Estimates, from a fitted model

For each compound: ML-estimated band gap E_g [eV]; ML-estimated Debye temperature [K]; ML-estimated thermal conductivity [W/(m K)]; ML-estimated formation enthalpy [eV/atom]
ordered HfTe0.5S1.5: 1.0 209 3.57 -1.6
BiGa3S6: 2.1 248 1.16 -0.74
KPrCdTe3: 1.8 149 0.80 -1.2
ZnSr2SO6: 5.6 410 2.12 -2.5
KInSn2S5.76Te0.24: 2.1 203 1.05 -0.75
SiCuSH: 2.1 362 4.89 -0.23
NbEuS4: 1.5 253 1.83 -1.5
Na2.85K0.15BS3: 3.5 276 1.34 -1.1